| Crystal | Theory | Remark | Contact angle [degrees] |
|---|---|---|---|
| La (111) in contact with NbB (111) (CrB type) | ML-r²SCAN+rVV10 | this method failed a lab check | 0 |
| Li (110) in contact with Al2O3 (01−12) (corundum structure) | ML-r²SCAN+rVV10 | this method failed a lab check | 1 |
| Sr(001) on YB2(10−11) (aluminium diboride structure) | ML-r²SCAN+rVV10 | this method failed a lab check | 0 |
| Ca (001) in contact with V-terminated V3Si (001) (A15 type) | ML-r²SCAN+rVV10 | this method failed a lab check | 0 |
| Pt3Sn (111) in contact with SnO2 (101) (rutile type) | ML-r²SCAN+rVV10 | this method failed a lab check | 92 |
| Na(110) on NaCl(001) (rock salt structure) | ML-r²SCAN+rVV10 | this method failed a lab check | 112 |
| Pb (001) in contact with ZrSi2 (001) (C49 type) | ML-r²SCAN+rVV10 | this method failed a lab check | 0 |
| Ta (110) in contact with SiC (11−20) (4H structure) | ML-r²SCAN+rVV10 | this method failed a lab check | 63 |
| Hf(0001) on Si3N4(10−10) (β-silicon nitride structure) | ML-r²SCAN+rVV10 | this method failed a lab check | 37 |
| Cd(0001) on N-ended TaN(11−21) (ε-TaN structure) | ML-r²SCAN+rVV10 | this method failed a lab check | 0 |
| Co (0001) in contact with YB6 (111) (calcium hexaboride type) | ML-r²SCAN+rVV10 | this method failed a lab check | 83 |
| Os (0001) in contact with OsO2 (101) (rutile type) | ML-r²SCAN+rVV10 | this method failed a lab check | 100 |
| Mg (0001) in contact with MgCO3 (10−14) (calcite type) | ML-r²SCAN+rVV10 | this method failed a lab check | 115 |
| CoAl (110) in contact with TiO2 (110) (rutile structure) | ML-r²SCAN+rVV10 | this method failed a lab check | 117 |
| Na (110) in contact with HfC (001) (rock salt type) | ML-r²SCAN+rVV10 | this method failed a lab check | 0 |
| Os (0001) in contact with ZnF2 (110) (rutile type) | ML-r²SCAN+rVV10 | this method failed a lab check | 141 |
| Mo (110) in contact with W2C (111) (ζ-Fe2N type) | ML-r²SCAN+rVV10 | this method failed a lab check | 71 |
| Cr(110) on GaPO4(01−12) (berlinite structure) | ML-r²SCAN+rVV10 | this method failed a lab check | 110 |
| In (101) in contact with BaO (110) (rock salt type) | ML-r²SCAN+rVV10 | this method failed a lab check | 7 |
| CuAu (101) in contact with CaO (001) (rock salt type) | ML-r²SCAN+rVV10 | this method failed a lab check | 112 |
| Pb (111) in contact with SiO2 (101) (α-cristobalite structure) | ML-r²SCAN+rVV10 | this method failed a lab check | 121 |
| Cu (111) in contact with CaTiO3 (001) (orthorhombic perovskite type) | ML-r²SCAN+rVV10 | this method failed a lab check | 119 |
| Ni (001) in contact with OsB2 (210) (ruthenium diboride type) | ML-r²SCAN+rVV10 | this method failed a lab check | 66 |
| Os (0001) in contact with ThO2 (110) (fluorite type) | ML-r²SCAN+rVV10 | this method failed a lab check | 133 |
| Li (110) in contact with SrHfO3 (001) (orthorhombic perovskite type) | ML-r²SCAN+rVV10 | this method failed a lab check | 0 |
| Pt3Sn(111) on ZrO2-ended BaZrO3(001) (cubic perovskite structure) | ML-r²SCAN+rVV10 | this method failed a lab check | 108 |
| Bi (0001) in contact with In2O3 (11−20) (corundum structure) | ML-r²SCAN+rVV10 | this method failed a lab check | 29 |
| Zn (0001) in contact with GeO2 (0001) (quartz structure) | ML-r²SCAN+rVV10 | this method failed a lab check | 116 |
| Pt (001) in contact with Mo-terminated MoB2 (0001) (rhombohedral MoB2 type) | ML-r²SCAN+rVV10 | this method failed a lab check | 0 |
| Ni(111) on C(111) (diamond structure) | ML-r²SCAN+rVV10 | this method failed a lab check | 94 |
| Ta (110) in contact with B-terminated HfB2 (0001) (aluminium diboride type) | ML-r²SCAN+rVV10 | this method failed a lab check | 4 |
| Pd (001) in contact with N-terminated Ta2N (−12−11) (ε-Fe2N type) | ML-r²SCAN+rVV10 | this method failed a lab check | 21 |